# Predictions of a model fitted to DFT for known or invented materials (not simulated directly)

Formula & Symmetry & System & Method & Remark & Result \\
\hline
ErBiCl6(201) surface & C2 & from the bulk band edges & ML-r2SCAN+rVV10 & 4f levels left out & ionization potential (IP) 8.05 eV \\
film of crystalline HfWTl2 on amorphous ZrO2 & - & - & ML-r²SCAN & a learned potential made the glass; this method failed a lab check & effective metal work function 3.75 eV \\
La2Zn4GaGe3(001) surface & P-4m2 & - & ML-r²SCAN & - & WF 3.99 eV \\
SiScAlLaOxNy glass (Si:Sc:Al:La = 51:22:17:10, O:N = 69:31) & - & - & ML-r²SCAN & a learned potential made the glass & formation energy per atom -2.58 eV atom⁻¹ \\